- AlGaBa4 (space group P-1, #2): ML-r²SCAN estimated bandgap energy 0.00 eV
- Ag3HgSbPbS5 (space group P2_12_12, #18): ML-r²SCAN static dielectric constant ε0 25.9
- Cu2BaO3 (space group Cmmm, #65), (001) facet: ML-r2SCAN+U ionization potential (IP) 1.91 eV
- Fe(110) on WO3(001) (monoclinic tungsten trioxide structure): ML-r2SCAN+rVV10 with HSE06 band edges φBn 0.09 eV